Machine-learning estimates, not calculations

{"formula": "Im-3m Na (100)/R-3m RbTbSe2 (0001)", "xc": "ML-estimated r2SCAN+rVV10", "remark": "this method failed a lab check: work of separation", "interfacial work of separation [J m-2]": 0.24}
{"formula": "Fm-3m Al (111)/Fm-3m NdSb (100)", "xc": "ML-estimated r2SCAN+rVV10", "interfacial work of separation [J m-2]": 1.13}
{"formula": "P-3m1 TiTe2(0001) on Pnnm RuP2(010)", "xc": "ML-estimated r2SCAN+rVV10", "remark": "this method failed a lab check: work of separation", "interfacial work of separation [J m-2]": 0.52}
{"formula": "Fdd2 PdF4 (110)/P42/m La2Pd2O5 (100)", "xc": "ML-estimated r2SCAN+rVV10", "interfacial work of separation [J m-2]": 2.88}
{"formula": "F-43m AlP(111)A on Fm-3m Na2S(111)", "xc": "ML-estimated r2SCAN+rVV10", "interfacial work of separation [J m-2]": 0.69}
{"formula": "Fddd TiSi2 (001)/P6/mmm TiB2 (10-11)", "xc": "ML-estimated r2SCAN+rVV10", "interfacial work of separation [J m-2]": 3.49}
{"formula": "P4/mmm MnPd (001)/P63mc BeO (11-20)", "xc": "ML-estimated r2SCAN+rVV10", "remark": "this method failed a lab check: work of separation", "interfacial work of separation [J m-2]": 1.08}
{"formula": "Pnma NiSi (011)/Pnma NdBO3 (100)", "xc": "ML-estimated r2SCAN+rVV10", "remark": "this method failed a lab check: work of separation", "interfacial work of separation [J m-2]": 1.33}
{"formula": "film of NiAl (110) on monazite-type LaPO4 (001)", "xc": "ML-estimated r2SCAN+rVV10", "remark": "this method failed a lab check: a work of adhesion's change between two substrates", "interfacial work of separation [J m-2]": 0.75}
{"formula": "P42/mnm Ti2N(110) on P63/mmc YSF(0001)", "xc": "ML-estimated r2SCAN+rVV10", "remark": "this method failed a lab check: work of separation", "interfacial work of separation [J m-2]": 1.64}
{"formula": "P63/mmc Er(10-10) on P4/nmm SrHCl(001)", "xc": "ML-estimated r2SCAN+rVV10", "remark": "this method failed a lab check: work of separation", "interfacial work of separation [J m-2]": 0.49}
{"formula": "Pm-3m Ti3InN (111)/R-3m RbTmO2 (0001)", "xc": "ML-estimated r2SCAN+rVV10", "remark": "this method failed a lab check: work of separation", "interfacial work of separation [J m-2]": 0.47}
{"formula": "P6/mmm LaCu2(10-11) on I41/amd TiO2(112)", "xc": "ML-estimated r2SCAN+rVV10", "remark": "this method failed a lab check: work of separation", "interfacial work of separation [J m-2]": 1.32}
{"formula": "C2/c SrGa4O7 (100)/Pnma Mg2SiO4 (100)", "xc": "ML-estimated r2SCAN+rVV10", "interfacial work of separation [J m-2]": 1.52}
{"formula": "I41md NbAs (001)/I-42m Zr3GeO8 (101)", "xc": "ML-estimated r2SCAN+rVV10", "remark": "this method failed a lab check: work of separation", "interfacial work of separation [J m-2]": 2.26}
{"formula": "Pmmn Cu3Ge(001) on I-42d ZnCN2(110)", "xc": "ML-estimated r2SCAN+rVV10", "remark": "this method failed a lab check: work of separation", "interfacial work of separation [J m-2]": 0.73}
{"formula": "Pa-3 MgSe2(100) on Fm-3m KCl(100)", "xc": "ML-estimated r2SCAN+rVV10", "interfacial work of separation [J m-2]": 0.3}
{"formula": "P4/mmm NbIr(101) on Fm-3m Pt(110)", "xc": "ML-estimated r2SCAN+rVV10", "interfacial work of separation [J m-2]": 4.78}
{"formula": "P-6m2 NbN (10-12)/P-1 In4Sn3O12 (001)", "xc": "ML-estimated r2SCAN+rVV10", "remark": "this method failed a lab check: work of separation", "interfacial work of separation [J m-2]": 3.48}
{"formula": "C2/m NbAs2 (20-1)/I4/mmm In (101)", "xc": "ML-estimated r2SCAN+rVV10", "interfacial work of separation [J m-2]": 1.41}
{"formula": "P42/mnm TaO2 (100)/Imm2 Cu2SnTe3 (101)", "xc": "ML-estimated r2SCAN+rVV10", "interfacial work of separation [J m-2]": 0.43}
{"formula": "I-42m Cu2CdSiTe4(001) on P42/ncm AuBr(001)", "xc": "ML-estimated r2SCAN+rVV10", "interfacial work of separation [J m-2]": 0.34}
{"formula": "Im-3m Na (111)/Fddd Ag2SeO4 (001)", "xc": "ML-estimated r2SCAN+rVV10", "remark": "this method failed a lab check: work of separation", "interfacial work of separation [J m-2]": 1.35}
{"formula": "Fm-3m LaBi(100) on Fm-3m PrN(100)", "xc": "ML-estimated r2SCAN+rVV10", "remark": "this method failed a lab check: work of separation", "interfacial work of separation [J m-2]": 0.79}